Approximate values from a learned model for known or invented materials:

| formula | functional | electron barrier [eV] |
|---|---|---|
| Zn (0001) deposited on BaO-terminated cubic perovskite-type BaSnO3 (001) | ML-r2SCAN+rVV10 with HSE06 band edges | -0.26 |
| Bi (0001) deposited on rhombohedral trifluoride-type AlF3 (10−10) | ML-r2SCAN+rVV10 with HSE06 band edges | 2.06 |
| Fe (110) deposited on valentinite-type Sb2O3 (100) | ML-r2SCAN+rVV10 with HSE06 band edges | 1.08 |
| Pt (001) deposited on scheelite-type HfGeO4 (112) | ML-r2SCAN+rVV10 with HSE06 band edges | 3.30 |
| Ce(001) on KCl(110) (rock salt structure) | ML-r2SCAN+rVV10 with HSE06 band edges | 1.22 |
| Cu3Au (111) deposited on X2 oxyorthosilicate-type Y2SiO5 (−111) | ML-r2SCAN+rVV10 with HSE06 band edges | 3.21 |
| Ir (001) deposited on K-terminated cubic perovskite-type KMgF3 (001) | ML-r2SCAN+rVV10 with HSE06 band edges | 6.18 |
| La (111) deposited on monoclinic tungsten trioxide-type WO3 (−101) | ML-r2SCAN+rVV10 with HSE06 band edges | -0.02 |